A fitted model's guesses for real and hypothetical materials (not simulated directly).

[ML-HSE06] SrAl2O4 in P21/c: predicted band gap = 6.13 eV
[ML-r2SCAN with HSE06 band edges] Si(110) with a NiB overlayer (remark: this method failed a lab check): electron barrier = 0.55 eV
[ML-r2SCAN+rVV10] Ca(111)/CuAl2-structured Ta2Si(112) stack (remark: this method failed a lab check): work of separation = 2.19 J/m²
[ML-r2SCAN+rVV10 with HSE06 band edges] cubic Ca3BiN(110)/triclinic Te3SeO8(001) stack: valence offset (film less substrate) = 3.62 eV
[ML-r2SCAN] (100)-oriented NaAlCr2O8 surface in C2/m: surface energy = 0.45 J/m²
[ML-r2SCAN+rVV10] antifluorite Ir2P(110)/orthorhombic Ba2ZnBi2(011) interface (remark: this method failed a lab check): work of separation = 1.81 J/m²
[ML-r2SCAN+rVV10] hexagonal Na3As(10-11)/tetragonal PtS(112) interface (remark: this method failed a lab check): work of separation = 1.46 J/m²
[ML-r2SCAN] a-HfO2/largely disordered Al3Ru interface (remark: a learned potential made the glass): unrelaxed work of separation = 2.49 J/m²
[ML-r2SCAN+rVV10 with HSE06 band edges] cubic TiN(100)/cubic SrF2(110), coincidence cell 4 (remark: this method failed a lab check): electron barrier = 1.84 eV
[ML-r2SCAN] (112)-oriented SrMg8Al4 surface in I4/mmm: work function = 3.63 eV
[ML-r2SCAN] CaGd2Ni2Sn7 in Cmmm: predicted band gap = 0.00 eV
[ML-r2SCAN] VTe in Cmcm: shear modulus = 40.2 GPa